# Machine-learning estimates for possibly hypothetical materials (not first-principles results)

- CuPd(110) on SrO(001) (rock salt structure): ML-r2SCAN+rVV10 with HSE06 band edges Schottky barrier to the conduction band 2.64 eV
- Cu2ZnGeSe2S2 in C2, (0 2 1) slab: ML-r2SCAN meta-GGA VBM depth below vacuum 5.35 eV
- CrNiRh in Imm2: ML-r2SCAN meta-GGA Drude plasma energy ħΩ_p 3.49 eV
- K3GdAs2O8 in C2/c, (1 1 0) slab, from the bulk band edges: ML-r2SCAN+rVV10 VBM depth below vacuum 6.10 eV
- glassy germanium-tellurium (64 at.% Ge and 36 at.% Te): an ML model of a learned potential mass per unit volume 5.19 g/cc
- WMoSeO3 in P-6m2: ML-r2SCAN+rVV10 m_h 0.87 m_0
- Fm-3m TmN(100) on P3121 Se(10-10): ML-r2SCAN+rVV10 with HSE06 band edges (remark: 4f levels left out) valence-band edge of TmN above that of Se 0.11 eV
- La2NiP in P2_1/m: ML-r2SCAN meta-GGA bulk modulus K 66 GPa
- MnPtO4 in P2_12_12: ML-r2SCAN+U formation energy -1.25 eV/atom
- C24H32I6N4Pb in P-1: ML-r2SCAN+rVV10 predicted bandgap 2.06 eV
- Al(100)/ZnV2O6(201) junction: ML-r2SCAN+rVV10 (remark: this method failed a lab check) work of separation W_sep 1.59 J/m²
- amorphous Sb59As21Se14S6: ML-r2SCAN+rVV10 (remark: a learned potential made the glass) density (d) 5.67 g/cc
- amorphous Ge71Mg17Mo12 oxide: ML-r2SCAN meta-GGA (remark: a learned potential made the glass) static dielectric constant ε_0 7.6
- InTaP2 in P6_3/mmc: ML-r2SCAN, quasi-harmonic to first order direction-averaged linear expansion coefficient α_L(300 K) computed with the r2SCAN functional 12.1 10⁻⁶/K
- Al2Po2Se in R-3m: ML-r2SCAN+rVV10 average electron effective mass 0.237 m_0
- glassy Hf-Ba-Zr-O (cation ratio Hf:Ba:Zr = 69:16:15): ML-r2SCAN+rVV10 (remark: a learned potential made the glass) density (d) 7.99 g/cc
- AlInN2(110) [wurtzite (10-10)]/MgI2(0001) heterostructure: ML-r2SCAN+rVV10 with HSE06 band edges valence-band edge of AlInN2 above that of MgI2 1.14 eV
- SbO(VO4) in C2/c, neutral Sb vacancy, Sb-rich: ML-r2SCAN+rVV10 E_form 10.43 eV
- dipotassium selenide (K2Se) in P2_12_12_1, (0 0 1) slab: ML-r2SCAN+rVV10 VBM depth below vacuum 3.04 eV
- samarium orthophosphate (SmPO4) in I4_1/amd, 300 K: ML-r2SCAN meta-GGA k_L (no isotope scattering) 14.5 W m-1 K-1
- KCuRh2O4 in P-3m1: ML-r2SCAN+U G-modulus 54 GPa
- C2/c Bi2Se3O10(110) on Fm-3m CaTe(100): ML-r2SCAN+rVV10 with HSE06 band edges valence-band edge of Bi2Se3O10 above that of CaTe -3.33 eV
- La5Y3Sb8 in R-3m: ML-HSE06 hybrid DFT predicted bandgap 0.00 eV
- C3H6O2 in Pmn2_1: ML-r2SCAN meta-GGA formation energy -0.47 eV/atom
- glassy Si32.4Zr6.2O30.1N31.3: ML-r2SCAN+rVV10 (remark: a learned potential made the glass) elastic modulus (E) 152 GPa
- ZnAl2SnAs4 in I-42m: ML-HSEsol (remark: without LO-TO splitting) maximum zone-center phonon frequency (no LO-TO splitting) 365 cm⁻¹
- interface of YAl0.25In0.75O3 with KNbO3, pseudomorphic on PbHfO3(001): an ML model of a dielectric-dependent hybrid+SOC (remark: this method failed a lab check) valence-band edge of YAl0.25In0.75O3 above that of KNbO3 -0.28 eV
- Cu3AgP8 in P21/c: ML-r2SCAN meta-GGA m_h 0.65 m_0
- C13H8Br2INO in P-1, (010) surface: ML-r2SCAN+U VBM depth below vacuum 5.59 eV
- Nd3Al13O24 in C2: ML-r2SCAN meta-GGA average electron effective mass 0.72 m_0
- Be2AlZn3SbSe5 in P2_1/c, Sb_Se: an ML model of the study of a defect (r2SCAN, against HSE06's band edges) (remark: further charges may be stable) defect formation energy at mid-gap under the most favorable growth conditions 0.50 eV
- amorphous La19Sb14Te52Se15: ML-r2SCAN with HSE06's shift (remark: a learned potential made the glass; this method failed a lab check) predicted optical band gap E_g from the Tauc plot 1.11 eV